Compound  Symmetry  System  Functional  Remark  Valence band maximum below the vacuum level [eV]
stannic sulfide (1 0 0)  P21/c, monoclinic  from the bulk band edges  ML-r2SCAN meta-GGA  -  6.82
O11Te4Y2 (1 0 0)  P21/c, monoclinic  from the bulk band edges  ML-r2SCAN meta-GGA  -  6.42
baria (1 1 0)  Amm2, orthorhombic  from the bulk band edges  ML-r2SCAN+rVV10  -  3.05
GaLa2O6Rh (0 0 1)  P21/c, monoclinic  from the bulk band edges  ML-HSE06 hybrid DFT  -  4.60
As2O6Sn (11-21)  P-31m, trigonal  from the bulk band edges  ML-HSE06 hybrid DFT  -  7.01
C12H36LiBiI12P4 (0 0 1)  P-1, triclinic  from the bulk band edges  ML-r2SCAN+rVV10  -  5.69
Al2N3Sc (1 0 0)  Cmc21, orthorhombic  from the bulk band edges  ML-HSE06 hybrid DFT  -  5.39
pyrochlore terbium tin oxide (2 1 1)  -  from the bulk band edges  ML-r2SCAN+U  4f levels left out  6.30
Ba4S8SiZr (1 1 0)  Pmc21, orthorhombic  from the bulk band edges  ML-HSE06 hybrid DFT  -  5.96
Ca2Al2S5  P21/c  (001) surface, from the bulk band edges  ML-HSE06 hybrid DFT  -  6.62
Cs2NpSe4Y (1 0 -1)  P2/m, monoclinic  from the bulk band edges  ML-HSE06 hybrid DFT  -  3.63
C6KNa5O12 (0 1 0)  P-1, triclinic  from the bulk band edges  ML-r2SCAN+rVV10  -  5.54
BeHgGe2P4  I-4  (001) surface, from the bulk band edges  ML-r2SCAN meta-GGA  -  5.31
SnAs5O7F3  Cmc21  (010) surface, from the bulk band edges  ML-r2SCAN meta-GGA  -  6.38
erbium digermanate (1 1 1)  C2/m, monoclinic  from the bulk band edges  ML-r2SCAN meta-GGA  4f levels left out  6.92
CuS4Y2 (0 0 1)  P21/c, monoclinic  from the bulk band edges  ML-HSE06 hybrid DFT  -  6.23